SiO2(110) slab (Cmcm, no. 63) by ML-r2SCAN meta-GGA → valence band maximum below the vacuum level 8.3 eV
Y2Mg7 (R-3m), (01-12) surface by ML-r2SCAN meta-GGA → surface energy γ 0.9 J m-2
CrNi5(20-21) slab (P-62m, no. 189) by ML-r2SCAN meta-GGA → ΔE_H* (r2SCAN) -0.8 eV
Ti3Co–amorphous HfO2 interface by ML-r2SCAN meta-GGA (remark: a learned potential made the glass) → work of separation W_sep without relaxation 3.8 J m-2
HfS3 (Cmcm, no. 63), Cl substituting for S, in the growth that favours it most by ML-r2SCAN+rVV10 with HSE06 band edges (remark: further charges may be stable) → defect formation energy at mid-gap 0.8 eV
LuBi3O6 (R3) by ML-r2SCAN meta-GGA → shear modulus 26 GPa
glassy W10As25Te65 by ML-r2SCAN with HSE06's shift (remark: a learned potential made the glass; this method failed a lab check) → estimated Tauc bandgap Eg 0.8 eV
Ba12Y2ZnAg6 (P3, no. 143) by ML-r2SCAN meta-GGA → plasma energy ħω_p 1.3 eV
PtS2 monolayer on a Mo(111) electrode by ML-r2SCAN+rVV10 → ideal work of separation (unrelaxed) 4.4 J m-2
Cu5Au4Al (P4/m) by ML-r2SCAN meta-GGA (remark: without LO-TO splitting) → ω_max(Γ) 261 1/cm
glassy Ge34As7Sb12Se14S33 by ML-r2SCAN+D3 (remark: a learned potential made the glass) → estimated bandgap without tail states 1.5 eV
Ba2Mn2FeAs2O2 (I-4m2, no. 119) by ML-r2SCAN meta-GGA → estimated bandgap energy 0.2 eV
Ca2(BO3)Cl (P21/c, no. 14) by ML-r2SCAN meta-GGA → estimated bandgap energy 5.3 eV
amorphous Ga16Sb16Te61Se7 by ML-r2SCAN+rVV10 (remark: a learned potential made the glass) → density (d) 5.6 g/cm3
CeIrGa4Au2 (P4/mmm), (102) surface by ML-r2SCAN meta-GGA → surface energy γ 1.1 J m-2
Ca8Fe3RhV4O24 (P-1, no. 2) by ML-HSE06, on the structure from r2SCAN+U → ε∞ 5.9